compound  symmetry  system  functional  remark  result
Sr2V2Sn  No. 71  (010) slab  ML-r²SCAN  -  directionally averaged tensile surface stress 0.59 N/m
CrNi2Pt  No. 123  -  ML-r²SCAN  -  saturation magnetization 0.524 T
Ti3In3AlP2  No. 189  -  ML-r2SCAN+rVV10  -  V/N 18.0 A^3/atom
Sr3Y2BiCu3GaO12  No. 38  -  ML-r2SCAN+U  -  bandgap pressure coefficient αP 0 meV/GPa
glassy Si18.3B18.3Ba5O37.4N21  -  -  ML-r2SCAN with HSE06's shift  a learned potential made the glass; this method failed a lab check  refractive index at 633 nm 1.671
Ag2GeMn2O6  No. 148  -  ML-r2SCAN+U  -  estimated lowest direct bandgap 1.13 eV
CoNiAg6Se16  No. 166  -  ML-r2SCAN+rVV10  -  speed of longitudinal sound waves 3.53 km s⁻¹
Rb3Hg8PoPbAu  No. 139  -  ML-r2SCAN+rVV10  -  interband ε2 at 1.5 eV 13.8
SnS  No. 63  point defect H_{i}  ML-r2SCAN+rVV10, against HSE06's band edges  -  deepest defect transition level, from the nearer of the VBM and CBM 0.113 eV
Sc3BeBi4  No. 65  -  ML-r2SCAN+rVV10  -  lowest plasmon frequency 15.3 eV
Sc2Sn4C5  No. 69  -  ML-r²SCAN  -  electronic DOS at the Fermi energy 0.243 per eV per atom
LaRu3AlB  No. 63  -  ML-r²SCAN  -  abs. cross section per particle volume (small sphere in water, 700–1350 nm) 5.54 μm²/μm³
Ba20P8O39  No. 5  -  ML-r²SCAN  -  Debye characteristic temperature 324 K
NaSbF6  No. 206  -  ML-r²SCAN  -  phonon contribution to the Helmholtz free energy (T = 50 K) 53.6 meV/atom
Ti5FeN2  No. 140  -  ML-r²SCAN  -  mass density 5.35 g/cc
Ca2La2InAgPd6  No. 119  -  ML-r²SCAN  -  spectral reflectance R(λ) at 633 nm 51.2 %
YZn6Si2  No. 123  -  ML-r²SCAN  -  reflectance at the local minimum of the reflection spectrum 61.6 %
K3AsSe3  No. 198  -  ML-r²SCAN  -  phonon contribution to the Helmholtz free energy (T = 200 K) -15.6 meV/atom
MgTi2Pd3  No. 227  -  ML-GGA-PBEsol  -  elastic modulus (E) 94 GPa
SrCa2Si9  P4/mmm  -  ML-r²SCAN  -  energy width ΔE of the hyperbolic window 0.000 eV
CoSi19C3  No. 13  -  ML-r²SCAN  -  interband ε2 at 1.5 eV 6.4
Sr4MgRu5  No. 123  -  ML-r²SCAN  -  ωp,min 1.53 eV
Mg4Be2Si6As3P9  C2  -  ML-r²SCAN  -  phonon contribution to the Helmholtz free energy (T = 1000 K) -253 meV/atom
CaSbTe2F  No. 129  -  ML-r2SCAN with spin–orbit coupling  -  band gap Eg including spin-orbit coupling (r2SCAN) 0.07 eV